Surrogate-model predictions

Formula  Case  Method  Defect-pair binding energy for Ag_Si(0) + Li_i(+1) → Ag_Si–Li_i(+1) [eV]
diamond cubic Si  Li interstitial immediately neighbouring one Ag atom in place of a host Si atom  estimated HSE06  0.42